Mo(110)/1L-MoSSe (S side down) contact | ML-r2SCAN+rVV10 | unrelaxed work of separation 1.95 J/m²
TiO2-GeO2 glass (28 mol% GeO2, balance TiO2) | ML-r2SCAN+rVV10 (remark: a learned potential made the glass) | Young's modulus 98 GPa
FeN [F-43m], Fe and N on each other's sites, charge: 0 | ML-r2SCAN | energy to exchange two nearby atoms 7.78 eV
LiRbThF6 [P-3] | ML-r2SCAN | static permittivity 9.1
Ti2W2C3 [C2/m], neutral Ti vacancy, Ti-rich | ML-r2SCAN | defect formation energy 4.78 eV
interface of GaAs with InAlP (In fraction 0.0625), coherently strained to (001)-oriented GaAs | ML-HSE06 + SOC (remark: this method failed a lab check) | electron barrier from the first layer into the second -0.27 eV
OsTi15O32 [P1] | ML-r2SCAN | energy of formation -3.18 eV per atom
CaGeN [P4/nmm] | ML-r2SCAN | predicted band gap 0.00 eV
amorphous Si96Ti4 oxide | an ML model of a learned potential | density 2.17 g/cm³
(1 0 1) CuBeLaSe2S surface [C222] | ML-r2SCAN | ionization potential 5.06 eV
N18H16 [C2/c] | ML-r2SCAN+rVV10 | mean electron mass 9.0 electron masses
Zr3Co2Bi3Pt6Rh [Fm-3m] | ML-PBEsol + SOC | resistivity at 300 K 71 μΩ cm